Learned estimates of DFT results for known or invented materials (not calculations)

When calcium amide (Ca(NH₂)₂) in P2₁/c, no. 14 is calculated with ML-r2SCAN meta-GGA, the phonon contribution to the Helmholtz free energy (T = 298 K) is 173 meV per atom.
When AgTe₄Ti₂ in Fd3̄m, no. 227 is calculated with ML-r²SCAN+rVV10, the phonon contribution to the Helmholtz free energy (T = 298 K) is -49 meV per atom.
We ran ML-r²SCAN+rVV10 on RbAcTe2 in R-3m and found that its phonon contribution to the Helmholtz free energy (T = 298 K) is -78 meV per atom.
When BrF₆N in P4̄2₁c, no. 114 is calculated with ML-r²SCAN+rVV10, the phonon contribution to the Helmholtz free energy (T = 298 K) is 13 meV per atom.
When CoPt2 in I4/mcm is calculated with ML-r2SCAN meta-GGA, the phonon contribution to the Helmholtz free energy (T = 298 K) is -34 meV per atom.
When MnPtPbO6 in P42nm is calculated with ML-r²SCAN+U, the phonon contribution to the Helmholtz free energy (T = 298 K) is 43 meV per atom.
We ran ML-r2SCAN meta-GGA on GeNaO₅P in P1̄, no. 2 and found that its phonon contribution to the Helmholtz free energy (T = 298 K) is 67 meV per atom.
We ran ML-r2SCAN meta-GGA on SrCaMgMoO6 in P-1 and found that its phonon contribution to the Helmholtz free energy (T = 298 K) is 36 meV per atom.
We ran ML-r2SCAN meta-GGA on Si₁₅Zr₈ in P2₁/m, no. 11 and found that its phonon contribution to the Helmholtz free energy (T = 298 K) is 15 meV per atom.
We ran ML-r²SCAN+U on O₁₀SSeW₂ in P1̄, no. 2 and found that its phonon contribution to the Helmholtz free energy (T = 298 K) is 52 meV per atom.
We ran ML-r2SCAN meta-GGA on InN₅Zr₃ in Pm, no. 6 and found that its phonon contribution to the Helmholtz free energy (T = 298 K) is 39 meV per atom.
We ran ML-r2SCAN meta-GGA on CGa₂S in P4̄m2, no. 115 and found that its phonon contribution to the Helmholtz free energy (T = 298 K) is 28 meV per atom.
We ran ML-r2SCAN meta-GGA on Lu3MgAu23C3 in Pm-3n and found that its phonon contribution to the Helmholtz free energy (T = 298 K) is -62 meV per atom.
When strontium aluminate (SrAl₂O₄) in Fd3̄m, no. 227 is calculated with ML-r2SCAN meta-GGA, the phonon contribution to the Helmholtz free energy (T = 298 K) is 54 meV per atom.
We ran ML-r2SCAN meta-GGA on AuMn₃N in Pm3̄m, no. 221 and found that its phonon contribution to the Helmholtz free energy (T = 298 K) is 5 meV per atom.
When Ba₈Fe₂O₁₃Ru₂ in C2/m, no. 12 is calculated with ML-r²SCAN+U, the phonon contribution to the Helmholtz free energy (T = 298 K) is 2 meV per atom.